| Formula | Symmetry | Functional | Young modulus [GPa] |
|---|---|---|---|
| In$_{2}$Ti$_{2}$Te$_{7}$ | I4/m | ML-r²SCAN | 29.5 |
| Sc$_{6}$Nb$_{3}$C$_{6}$Se$_{2}$I | P$\bar{3}$m1 | ML-r²SCAN | 242 |
| Ba$_{6}$Bi$_{2}$Al$_{12}$O$_{27}$ | R3 | ML-r²SCAN | 116 |
| Fe$_{2}$MnO$_{5}$ | P$\bar{4}$m2 | ML-r2SCAN+U | 180 |